| crystal | symmetry | functional | reflectance (650 nm) [%] |
|---|---|---|---|
| BaLaB12 | C2/m, no. 12 | ML-r2SCAN | 17.6 |
| Zr4RhZn | P4/mmm | ML-r2SCAN | 58.8 |
| Ba8HgPt3Se12 | Immm, no. 71 | ML-r2SCAN+rVV10 | 23.0 |
| Zr2RhIr9 | P4/mmm, no. 123 | ML-r2SCAN | 65.0 |
| Fe6TaRh5 | Immm, no. 71 | ML-r2SCAN | 58.0 |
| Sr2Mg3AuGe4 | P-4m2, no. 115 | ML-r2SCAN | 38.7 |
| Ir2Mg9 | Pc, no. 7 | ML-r2SCAN | 60.6 |
| Ba2MnBi6 | P-3m1, no. 164 | ML-r2SCAN+rVV10 | 60.7 |
| F5CaAl4 | P4/mmm | ML-r2SCAN | 50.6 |
| TiMoNi6 | Pmm2 | ML-r2SCAN | 63.0 |
| In5Ge3 | P-3m1 | ML-r2SCAN | 70.8 |
| Mg2Ag4AlSn3 | C2 | ML-r2SCAN | 60.7 |
| YHfScNi2 | I-4m2, no. 119 | ML-r2SCAN | 52.9 |
| Zr2IrP2 | C2/m, no. 12 | ML-r2SCAN+rVV10 | 49.9 |
| Y3PdZn3Si2 | P-62m | ML-r2SCAN | 48.1 |
| LaYMgSn2 | I-4m2, no. 119 | ML-r2SCAN | 48.3 |